Predictions of a model fitted to DFT.

monoclinic SrCu5Bi3Au4 (C2/c) by ML-r²SCAN+rVV10 => speed of sound (transverse waves) 1.38 km s⁻¹
orthorhombic La6Co5Rh5 (Cmme) by ML-r²SCAN => speed of sound (transverse waves) 1.67 km s⁻¹